# ML estimates (not first-principles results)

Task: estimate the ML-r2SCAN result for tetragonal KNaMg<sub>2</sub>H<sub>2</sub>F<sub>4</sub> [P4/mmm].
Answer: static dielectric constant ε<sub>0</sub> 8

Q: What does ML-r2SCAN with HSE06 band edges give for O on S's site in FeSbS [P21/c] (in the growth that favours it most) (remark: further charges may be stable)?
A: The energy of defect formation with the Fermi level at the gap centre is 1.9 eV.

Task: estimate the ML-r2SCAN result for monoclinic BaPb<sub>4</sub>O<sub>5</sub> [C2/m] (T/K = 300).
Answer: lattice thermal conductivity κ<sub>l</sub> in the absence of isotopic disorder 1.6 W/m·K

Q: What does ML-r2SCAN+rVV10 on a learned potential's paths give for C migration by the vacancy mechanism in C9H11FN6O2 [P-1] (charge: 2, path: the easiest)?
A: The E<sub>m</sub> is 1.0 eV.

Q: What does ML-r2SCAN+rVV10 give for R-3m KErS2(10-14) on Cc Cu2GeS3(010) (remark: this method failed a lab check)?
A: The interfacial work of separation is 0.7 J m⁻².

Task: estimate the ML-r2SCAN with HSE06 band edges result for a Se-on-Hg antisite defect in hexagonal HgZnSe<sub>2</sub> [P6<sub>3</sub>/mcm] (remark: further charges may be stable).
Answer: (+1/0) defect level above the top of the valence band 0.3 eV

Task: estimate the ML model of a calculation of effective masses (r2SCAN on HSE06's structure, without spin-orbit coupling) result for TaVTe4Mo2W2S4 [P-1].
Answer: ⟨m<sub>h</sub>*⟩ 1.1 m0

Task: estimate the ML-r2SCAN+rVV10 result for Fm-3m SrO(100) on Fdd2 Ag2O3(010) (remark: this method failed a lab check).
Answer: interfacial work of separation 1.5 J m⁻²

Q: What does ML-r2SCAN with HSE06 band edges give for Zr3In on GaN(0001) (remark: this method failed a lab check)?
A: The n-type barrier height is 0.9 eV.

Q: What does ML-r2SCAN give for Sr3Ga(BO3)3 [R-3]?
A: The average electron effective mass is 0.5 m0.

Task: estimate the ML-r2SCAN+rVV10 result for amorphous Si<sub>0.58</sub>H<sub>0.29</sub>C<sub>0.13</sub> (ρ = 2.279 g/cm³) (remark: a learned potential made the glass).
Answer: Young's modulus E 105 GPa

Q: What does ML-r2SCAN+rVV10 give for the copper(111)/dimolybdenum carbide (110) interface (remark: this method failed a lab check)?
A: The interfacial work of separation is 3.4 J m⁻².